A fitted model's guesses:

## Ba1 Bi2 Zn2 (space group P-3m1)
ML-r2SCAN+rVV10 and r2SCAN results
Fröhlich α (holes): 0.221

## Fr1 H3 K2 (space group P-3m1)
ML-r2SCAN+rVV10 results
energy separation between the two lowest conduction bands: 1.26 eV

## Ba3 Rh4 Zn4 (space group I-43m)
ML-r²SCAN results
DOS(EF): 0.080 per eV per atom

## F6 Ni1 Ti1 (space group R-3)
ML-r2SCAN+U results
atomic volume: 12.5 Å³ per atom

## RuFe5 (space group I4/m)
ML-r²SCAN results
reflection dip wavelength λ_dip: 444 nm

## Cu3 Ir1 O5 (space group P2_1)
ML-r²SCAN results
abs((N_↑ − N_↓)/(N_↑ + N_↓)) at EF: 1.4 %

## NaZnHf2F11 (space group P21/c)
ML-HSE results
electronic polarisability: 13.1 Å³ per formula unit

## Cl4 Li1 Tl1 (space group P-3m1)
ML-r2SCAN+rVV10 results
estimated direct band gap with SOC: 2.42 eV